Estimated by a model fitted to DFT

Formula  Method  Remark  Result
Ag(001) on top of LiNbO3(11−20) (lithium niobate type)  surrogate r²SCAN+rVV10  this method failed a lab check: a work of adhesion's change between two substrates  reversible work per unit area to separate the interface into two free surfaces 0.7 J m⁻²
film of PtSi(100) (Pnma) on InAs(100) (F-43m)  surrogate r²SCAN+rVV10  this method failed a lab check: work of separation  work per unit area to separate the interface into two free surfaces 1.7 J m⁻²
film of WC(11-20) (P-6m2) on Pd2Si(0001) (P-62m)  surrogate r²SCAN+rVV10  -  work per unit area to separate the interface into two free surfaces 3.64 J m⁻²
film of MgAg(100) (Pm-3m) on PrCuS2(001) (P2_1/c)  surrogate r²SCAN+rVV10  this method failed a lab check: work of separation  work per unit area to separate the interface into two free surfaces 1.06 J m⁻²